Estimates for ideal, clean interfaces

* vanadium(100) [Im-3m]/Te2SO7(010) [Pmn2_1] stack: surrogate r2SCAN+rVV10 (remark: this method failed a lab check: work of separation) work of separation per unit area 1.25 J/m^2
* iron platinum (001) [P4/mmm]/iron rhodium (100) [Pm-3m] stack: surrogate r2SCAN+rVV10 work of separation per unit area 5.76 J/m^2
* P63/mmc ScTe(10-13) on Pm-3m RuAl(111): surrogate r2SCAN+rVV10 work of separation per unit area 3.81 J/m^2
* copper diselenide (010) [Pnnm]/barium oxide (100) [Fm-3m] stack: surrogate r2SCAN+rVV10 (remark: this method failed a lab check: work of separation) work of separation per unit area 0.55 J/m^2
* Pm-3m ThRh3(100) on I4/mmm In(001): surrogate r2SCAN+rVV10 work of separation per unit area 3.99 J/m^2
* CoGa3(111) [P4_2/mnm]/nickel nitride (0001) [P6_322] stack: surrogate r2SCAN+rVV10 work of separation per unit area 3.41 J/m^2
* dititanium carbide (100) [Fd-3m]/zinc tin arsenide (100) [I-42d] stack: surrogate r2SCAN+rVV10 (remark: this method failed a lab check: work of separation) work of separation per unit area 2.3 J/m^2
* Pm-3m CoAl(110) on P-3m1 ZrSe2(0001): surrogate r2SCAN+rVV10 (remark: this method failed a lab check: work of separation) work of separation per unit area 0.89 J/m^2